Neural-network predictions for possibly hypothetical materials (not first-principles results)

crystal & space group & method & result \\
\hline
ordered Ga$_{0.6}$Al$_{0.4}$ & Fdd2 & ML-r2SCAN & plasma frequency 9.1 eV \\
La21SbAs2P15 & Pmm2 & ML-r2SCAN & plasma frequency 2.2 eV \\
ScZrPd2 & P4/mmm & ML-r2SCAN & plasma frequency 5.6 eV \\
In$_{2}$Ga$_{2}$Ag$_{9}$SnRh$_{3}$ & P$\bar{3}$m1 & ML-r2SCAN & plasma frequency 5.4 eV \\
CaAg4Ge2 & P63mc & ML-r2SCAN & plasma frequency 4.1 eV \\
Ca4AlN & Cmcm & ML-r2SCAN+rVV10 & plasma frequency 2.2 eV \\
Li$_{3}$CuS$_{8}$ & P2$_{1}$2$_{1}$2 & ML-r2SCAN & plasma frequency 2.2 eV \\
La6GeAs2O3 & C2/m & ML-r2SCAN+rVV10 & plasma frequency 2.6 eV \\
La$_{2}$ScNiTi$_{2}$Sn$_{3}$ & Amm2 & ML-r2SCAN & plasma frequency 1.3 eV \\
SrCu & P6$_{3}$/mmc & ML-r2SCAN & plasma energy in r2SCAN 3.9 eV \\
La$_{3}$Ni$_{2}$Au$_{9}$ & Immm & ML-r2SCAN & plasma frequency 3.3 eV \\
LaZr$_{4}$ScBeN$_{5}$ & P4/mmm & ML-r2SCAN & plasma frequency 3.9 eV \\
La$_{2}$Sc$_{2}$Mg$_{3}$ & I2$_{1}$3 & ML-r2SCAN & plasma frequency 1.7 eV \\
Y$_{6}$SbBi$_{2}$Te$_{3}$ & C2/m & ML-r2SCAN+rVV10 & plasma frequency 3.8 eV \\
ZrCuAs$_{2}$ & P4/nmm & ML-r2SCAN & plasma frequency 4.6 eV \\
Cu3SiGe & Pmn21 & ML-r2SCAN & plasma frequency 5.6 eV \\